Estimates, from a fitted model

For each compound: ML-estimated Debye temperature Θ_D [K]; ML-estimated formation enthalpy [eV/atom]; ML-estimated volume per atom [Å³]
LiSnRh2 = 361 -0.59 14.39
HfCuSb = 278 -0.47 18.43
Ce0.3Ho0.7 (R-3m, no. 166) = 154 -0.06 32.5
TiFeIrGa = 433 -0.62 13.32
Zr0.05Mo0.95P2 = 634 -0.56 14.62
SbMgS = 280 -0.91 23.9
Sr5In3.6Ga0.4Bi5 = 151 -0.67 33.3
BTcSi = 717 -0.46 10.93